Estimates for ideal, clean interfaces

With ML-estimated r2SCAN+rVV10, we obtain for bcc V (111) on top of hexagonal SrAg5 (10-10) a work of separation of 2.81 J/m^2.

With ML-estimated r2SCAN+rVV10, we obtain for rhombohedral BiAlO3 (11-20) on top of cubic InSb (110) a work of separation of 0.78 J/m^2.

With ML-estimated r2SCAN+rVV10, we obtain for tetragonal BaSrTi2O6 (110) [perovskite (100)] on top of orthorhombic AgCuS (010) a work of separation of 0.53 J/m^2.

Calculations on cubic GaAs (110) on top of tetragonal MgSiAs2 (110) with ML-estimated r2SCAN+rVV10 yield a work of separation of 0.91 J/m^2.

With ML-estimated r2SCAN+rVV10, we obtain for cubic LaSn3 (110) on top of trigonal SiO2 (10-11) (remark: this method failed a lab check: work of separation) a work of separation of 2.29 J/m^2.

With ML-estimated r2SCAN+rVV10, we obtain for rhombohedral Ti5Al2C3 (0001) on top of cubic GeTe (100) (remark: this method failed a lab check: work of separation) a work of separation of 3.22 J/m^2.

With ML-estimated r2SCAN+rVV10, we obtain for P63/mmc Hf(0001) on P6/mmm LaGa2(0001) a work of separation of 3.42 J/m^2.

With ML-estimated r2SCAN+rVV10, we obtain for hexagonal Dy (10-10) on top of tetragonal NbAs (001) a work of separation of 3.47 J/m^2.

Calculations on Pm-3m HfIr3(111) on R-3m GaGeTe(0001) with ML-estimated r2SCAN+rVV10 (remark: this method failed a lab check: work of separation) yield a work of separation of 1.22 J/m^2.

With ML-estimated r2SCAN+rVV10, we obtain for Fd-3m MgCu2(100) on Fm-3m YSb(100) a work of separation of 1.53 J/m^2.

Calculations on Pm-3m NbO(110) on P63/mmc Ti2InN(0001) with ML-estimated r2SCAN+rVV10 yield a work of separation of 2.39 J/m^2.

With ML-estimated r2SCAN+rVV10, we obtain for hexagonal Mo2GaC (0001) on top of L12 NbRh3 (110) a work of separation of 5.15 J/m^2.

With ML-estimated r2SCAN+rVV10, we obtain for Pnma PtSi(101) on P-6m2 InSe(0001) (remark: this method failed a lab check: work of separation) a work of separation of 0.5 J/m^2.

Calculations on cubic Li2AgSb (110) on top of rhombohedral AgScO2 (01-12) with ML-estimated r2SCAN+rVV10 yield a work of separation of 1.28 J/m^2.

With ML-estimated r2SCAN+rVV10, we obtain for fcc Au (110) on top of hexagonal Hf2S (0001) a work of separation of 4.07 J/m^2.

Calculations on tetragonal Nb5Te4 (100) on top of trigonal SiTe2 (10-10) with ML-estimated r2SCAN+rVV10 yield a work of separation of 0.74 J/m^2.

With ML-estimated r2SCAN+rVV10, we obtain for L10 MnPt (110) on top of TiSi2 (001) (Fddd) a work of separation of 3.61 J/m^2.

With ML-estimated r2SCAN+rVV10, we obtain for Pm-3m CsPbCl3(100) on Fm-3m LiF(100) a work of separation of 0.22 J/m^2.

With ML-estimated r2SCAN+rVV10, we obtain for WC-type ZrTe (10-10) on top of tetragonal SrMoO4 (001) (remark: this method failed a lab check: work of separation) a work of separation of 0.43 J/m^2.

With ML-estimated r2SCAN+rVV10, we obtain for the Ca (001)/C49-type ZrSi2 (001) interface (remark: this method has passed no lab check, and failed one on pairs that react) a work of separation of 1.62 J/m^2.

Calculations on pyrite-type PdSb2 (110) on top of CsCl-type NdCd (110) with ML-estimated r2SCAN+rVV10 yield a work of separation of 2.29 J/m^2.

Calculations on α-SrUO4 (01-12) on top of triclinic Bi4O7 (010) with ML-estimated r2SCAN+rVV10 yield a work of separation of 0.57 J/m^2.

With ML-estimated r2SCAN+rVV10, we obtain for α-CdP2 (100) on top of rhombohedral CaCN2 (01-12) a work of separation of 0.66 J/m^2.

Calculations on I4/mcm CoSn2(110) on Fm-3m SrO(100) with ML-estimated r2SCAN+rVV10 (remark: this method failed a lab check: work of separation) yield a work of separation of 0.73 J/m^2.

Calculations on the Pt (111)/FeB-type TiSi (110) interface with ML-estimated r2SCAN+rVV10 (remark: this method has passed no lab check, and failed one on pairs that react) yield a work of separation of 4.27 J/m^2.

With ML-estimated r2SCAN+rVV10, we obtain for Cmmm BiTi8O7(010) on Pmmn RuB2(001) a work of separation of 2.92 J/m^2.

With ML-estimated r2SCAN+rVV10, we obtain for orthorhombic HfTe5 (010) on top of tetragonal Ga2Te5 (100) (remark: this method failed a lab check: work of separation) a work of separation of 0.2 J/m^2.

With ML-estimated r2SCAN+rVV10, we obtain for 1T-PdTe2 (0001) on top of cubic InP (111)B (remark: this method failed a lab check: work of separation) a work of separation of 0.65 J/m^2.

With ML-estimated r2SCAN+rVV10, we obtain for Pm-3m BaNbO3(100) on I-42m Cu2CdGeTe4(001) (remark: this method failed a lab check: work of separation) a work of separation of 1.53 J/m^2.

Calculations on fluorite-type NiSi2 (110) on top of orthorhombic YAlO3 (001) with ML-estimated r2SCAN+rVV10 (remark: this method failed a lab check: work of separation) yield a work of separation of 1.34 J/m^2.

With ML-estimated r2SCAN+rVV10, we obtain for WC-type MoP (10-11) on top of tetragonal SrGa4 (101) a work of separation of 2.82 J/m^2.

Calculations on rhombohedral BiI3 (0001) on top of wurtz-stannite Cu2HgSiS4 (010) with ML-estimated r2SCAN+rVV10 yield a work of separation of 0.23 J/m^2.